ML-DFT-r2SCAN predicts that Nd$_2$HgGe$_2$ (P4/mbm) has an elastic modulus (E) of 102 GPa.

ML-DFT-r2SCAN predicts that Zn$_2$PbTiO$_6$ (Pmc2$_1$) has an elastic modulus (E) of 165 GPa.